# Values estimated by a neural network for materials that may not exist (not calculations)

ML-PBEsol+SOC run on Sm2Mg2Ag2SnSb3 in F-43m, no. 216 finished: room-temperature resistivity = 42.4 μΩ·cm
ML-DFT-r2SCAN run on CsHfMnReTe3 in P-6, no. 174 finished: room-temperature resistivity = 130 μΩ·cm
ML-DFT-PBEsol run on La3AuN in Pnma, no. 62 finished: room-temperature resistivity = 133 μΩ·cm
ML-DFT-PBEsol run on CsNaTaFeO6 in R3m, no. 160 finished: room-temperature resistivity = 69 μΩ·cm
ML-DFT-r2SCAN run on Y3ZrNb3H4S8 in P3m1 finished: room-temperature resistivity = 70 μΩ·cm
ML-DFT-r2SCAN run on LuCr3Ti4Ge4 in P-6m2, no. 187 finished: room-temperature resistivity = 94 μΩ·cm
ML-DFT-PBEsol run on SrF13 in Fm-3c finished: room-temperature resistivity = 53 μΩ·cm
ML-DFT-r2SCAN run on Y2PdCu4Ga3 in P-4m2 finished: room-temperature resistivity = 25.6 μΩ·cm
ML-PBEsol+SOC run on Ni7Pt10Rh7 in Cm finished: room-temperature resistivity = 20.9 μΩ·cm
ML-DFT-r2SCAN run on Sc3Pd5Pt5Rh3 in Fm-3m, no. 225 finished: room-temperature resistivity = 26.6 μΩ·cm
ML-DFT-r2SCAN run on Mg2AgAu5 in Pbam, no. 55 finished: room-temperature resistivity = 5.9 μΩ·cm
ML-DFT-r2SCAN run on scandium dodecaboride (ScB12) in Cmm2, no. 35 finished: room-temperature resistivity = 17.4 μΩ·cm
ML-PBEsol+SOC run on HfV2H4 in I41/a finished: room-temperature resistivity = 32.3 μΩ·cm
ML-DFT-r2SCAN run on Li2PtIn in F-43m, no. 216 finished: room-temperature resistivity = 8.6 μΩ·cm
ML-PBEsol+SOC run on Pt3Bi2S2 in I213 finished: room-temperature resistivity = 49 μΩ·cm
ML-DFT-PBEsol run on Nb3Fe4Si12Ni in Pmc21, no. 26 finished: room-temperature resistivity = 67 μΩ·cm
ML-DFT-r2SCAN run on AlMn in Pm-3m finished: room-temperature resistivity = 14.6 μΩ·cm
ML-PBEsol+SOC run on MoRh in Pmma, no. 51 finished: room-temperature resistivity = 11.9 μΩ·cm
ML-DFT-PBEsol run on Na15Ca6Co2C in R-3m, no. 166 finished: room-temperature resistivity = 12.7 μΩ·cm
ML-DFT-r2SCAN run on ZrPd2SnAs in P21/m, no. 11 finished: room-temperature resistivity = 50 μΩ·cm
ML-DFT-r2SCAN run on P4C3O in P4/mbm, no. 127 finished: room-temperature resistivity = 24.3 μΩ·cm
ML-PBEsol+SOC run on Hf7Ti6CoC3N9 in Pm-3m, no. 221 finished: room-temperature resistivity = 32.4 μΩ·cm
ML-DFT-PBEsol run on La14YZr in Pm, no. 6 finished: room-temperature resistivity = 174 μΩ·cm
ML-PBEsol+SOC run on La4S3 in I-43d, no. 220 finished: room-temperature resistivity = 137 μΩ·cm
ML-DFT-r2SCAN run on AuGeSb in P42/nnm, no. 134 finished: room-temperature resistivity = 24.1 μΩ·cm
ML-DFT-r2SCAN run on BaAuSb in I41md, no. 109 finished: room-temperature resistivity = 84 μΩ·cm
ML-DFT-r2SCAN run on Pt4Ag7 in Cm, no. 8 finished: room-temperature resistivity = 5.5 μΩ·cm
ML-DFT-PBEsol run on Mg2NbCo5B2 in P4/mbm finished: room-temperature resistivity = 22.5 μΩ·cm
ML-DFT-r2SCAN run on Sr2SiPPt2 in Fmm2 finished: room-temperature resistivity = 38.5 μΩ·cm
ML-DFT-r2SCAN run on Th4Cu18SbTe3S10 in I4mm, no. 107 finished: room-temperature resistivity = 72 μΩ·cm
ML-DFT-r2SCAN run on CoZnSi in Pnma finished: room-temperature resistivity = 21.8 μΩ·cm
ML-DFT-r2SCAN run on InSb2 in Pa-3, no. 205 finished: room-temperature resistivity = 42.6 μΩ·cm